Machine-learning estimates, not calculations

Calculations on La substituting for Hf next to substitutional P on the Hf sublattice in monoclinic HfO2 with ML-estimated HSE06 yield a binding energy for all-neutral constituents of 4.4 eV.

With ML-HSE06, we obtain for a boron atom occupying an aluminum site paired with a lithium atom at an interstitial site in θ-Al2O3 a neutral complex dissociation energy of 0.85 eV.

Calculations on the nearest-neighbour configuration of Si occupying one C site and the Cd-on-C substitution in 4H-SiC with ML-estimated HSE06 yield a neutral-state association energy of 0.77 eV.

Calculations on La on Ga's site next to Li on Ga's site in hexagonal GaN with estimated HSE06 yield a binding energy (positive if they attract) (Fermi level at mid-gap) of 0.28 eV.